Estimates, from a fitted model

For each compound: ML-estimated band-gap energy [electronvolts]; ML-estimated compression modulus [gigapascals]; ML-estimated linear expansion coefficient [ppm/°C]; ML-estimated modulus of elasticity [gigapascals]
Ge0.93Sn0.07 | 0.54 71 6.4 110
Ag6 Ba1 Cu1 S5 | 1.2 54 18.8 43
Hg3Sb0.95P1.05 | 0.46 41 17.4 35
Mn1 Ni2 O4 | 1.9 180 9.7 170
Cs0.83Fe1.72Se1.4S0.6 | 0.8 24 21.7 35
Si0.76Sn0.24 | 0.8 79 3.7 120
La1 Nd1 S3 | 2.2 76 12.5 90
Co3Ir7O19 | 0.8 260 5.9 230
Ca1 Gd4 O15 Ti4 | 3.8 190 9.8 250
H1.9F0.1 | 12.8 1.7 42.5 3.8
Bi1 Ga1 Hg2 O5 | 2.6 69 12.7 76
Ba1 S1 Se2 Si1 (space group P2_12_12_1, no. 19) | 3.2 27 16.3 35
Ge2 K1 La1 O6 | 4.7 75 10.9 100
Lu0.68Dy0.32VO4 | 3.6 140 4.5 140
O4 Pr1 Sb1 | 3.8 140 7.9 160
Pr2 S7 Zr2 | 1.5 80 12.3 100
Ba2 Cu3 Na1 Se5 | 0.42 42 21.2 50
In0.7Ga0.3P | 1.7 73 5.4 100
Cs1 I5 Pb2 | 2.6 11 37.2 16
Ge0.22Pb0.78Se | 0.32 46 18.3 57
RbYGeS4 | 3.2 26 17.9 37
Pr2Nb2O7Br2 | 3.4 90 11.6 110
BaAl2S4 | 5.0 38 12.0 53
Mg(AlSe2)2 | 3.5 44 10.4 58